A (11-2)-oriented surface of Sr3ZnO4 (strontium zinc oxide) (Cm) (from the bulk band edges) was studied in ML-HSE, where its ionization potential equals 4.3 eV. A (010)-oriented surface of AsLuO3 (C2/m) (from the bulk band edges) was studied in ML-r²SCAN, where its ionization potential equals 5.7 eV. Within ML-HSE, the (110) surface of GaAs3O9 (Cc) (from the bulk band edges) is found to have an ionization potential of 10.4 eV. Within ML-r²SCAN, a (110)-oriented surface of C5H11IN2OS (P-1) (from the bulk band edges) is found to have an ionization potential of 5.8 eV. The (0001) surface of Cu2SnPb8Se3S8 (P3m1) (from the bulk band edges) was studied in ML-HSE, where its ionization potential equals 5.4 eV. Within ML-HSE, a (100)-oriented surface of NaYTe4O10 (Pna2_1) (from the bulk band edges) is found to have an ionization potential of 6.8 eV. Within ML-r²SCAN, a (011)-oriented surface of Ga2(B3O7)(OH) (Pnma) (from the bulk band edges) is found to have an ionization potential of 8.6 eV. Within ML-HSE, a (01-12)-oriented surface of BaAsO4 (P3_121) (from the bulk band edges) is found to have an ionization potential of 7.9 eV. A (10-10)-oriented surface of LiTaSeS (P6_3mc) (from the bulk band edges) was studied in ML-HSE, where its ionization potential equals 4.2 eV. The (010) surface of Ca4Hf4O11 (Pm) (from the bulk band edges) was studied in ML-HSE, where its ionization potential equals 3.2 eV. Within ML-r²SCAN, the (10-11) surface of Sc3TeIO3F6 (P63/mmc) (from the bulk band edges) is found to have an ionization potential of 6.7 eV. A (100)-oriented surface of Cs3CoO3 (cesium cobalt oxide) (P-1) (from the bulk band edges) was studied in ML-HSE, where its ionization potential equals 3.1 eV. Within ML-r²SCAN, a (010)-oriented surface of Ac7Gd7V2O26 (actinium gadolinium vanadium oxide) (Pnma) (from the bulk band edges) is found to have an ionization potential of 4.1 eV. Within ML-r²SCAN+U, a (101)-oriented surface of SnOF3 (P2_12_12_1) (from the bulk band edges) is found to have an ionization potential of 9.5 eV. A (111)-oriented surface of PdP2 (palladium diphosphide) (Pa-3) (from the bulk band edges) was studied in ML-r²SCAN, where its ionization potential equals 5.1 eV. Within ML-r²SCAN, a (101)-oriented surface of CaZnZrO4 (calcium zinc zirconium oxide) (Imma) (from the bulk band edges) is found to have an ionization potential of 4.1 eV.